Compound, Space group, Method, Result
cubic Cs2NaRhF6, Fm-3m, ML-r²SCAN, effective mass of electrons 3 m_e
tetragonal MoMn2Pd9 (104), P4/mmm, an ML model of the study of adsorption in HSE06 (starting from r²SCAN's structures), N adsorption energy (HSE06) -0.4 eV